# Surrogate-model predictions for possibly hypothetical materials

amorphous B₁₆Co₇₈Ga₆ alloy was studied in ML-r2SCAN meta-GGA (remark: a learned potential made the glass; the modulus is about 15% above a fully relaxed glass's), where its Young's modulus equals 162 GPa. amorphous Ca₄₀Mg₂₉Si₃₁ alloy was studied in ML-r2SCAN meta-GGA (remark: a learned potential made the glass; the modulus is about 15% above a fully relaxed glass's), where its Young's modulus equals 43.5 GPa.